ML estimates for real and hypothetical materials (not simulated directly):

According to ML-r²SCAN, the (100) surface of FeTaO4 (I41md) has a VBM depth below vacuum of 7.28 eV.